Estimated by a model fitted to DFT

When cobalt hopping between interstitial positions in tetragonal ZrO2 (q = +2) is calculated with surrogate r²SCAN, the migration barrier is 2.31 eV.
We ran estimated HSE on the cadmium–lutetium complex (Cd_Zn–Lu_Zn) in InGaZnO4 (P2/m) (atomically ordered alloy) and found that its binding energy of the complex for EF at midgap (energy released on pairing) is 0.08 eV.
We ran ML-r²SCAN on C migration by the vacancy mechanism in NiSi (Pnma) (orthorhombic, on Ni's site, paired with a vacancy of Ni) and found that its migration barrier is 2.02 eV.
We ran ML-HSE on the germanium–lutetium complex (Ge_Zn–Lu_Zn) in wurtzite ZnO (P63mc) and found that its binding energy of the complex for (Ge_Zn-Lu_Zn)^••• from Ge_Zn^•• + Lu_Zn^• (energy released on pairing) is -0.84 eV.
When F on O's site next to Sr on Ge's site in rutile GeO2 (P42/mnm) is calculated with estimated HSE, the binding energy of the complex for neutral defects (energy released on pairing) is 3.99 eV.
When the lithium–lithium complex (Li_Si–Li_i) in alpha-quartz SiO2 is calculated with ML-predicted HSE, the binding energy of the complex for (Li_Si-Li_i)^•• from Li_Si^• + Li_i^• (energy released on pairing) is 0.15 eV.
We ran estimated HSE on the lanthanum–lithium complex (La_Al–Li_Al) in α-Al2O3 (R-3c) (remark: shallow levels aren't counted) and found that its charge-state transition level (0/-1) referenced to the VBM is 1.71 eV.
We ran estimated HSE on the arsenic–molybdenum complex (As_O–Mo_Ti) in anatase TiO2 and found that its binding energy of the complex for (As_O-Mo_Ti)^••••••• from As_O^••••• + Mo_Ti^•• (energy released on pairing) is -0.92 eV.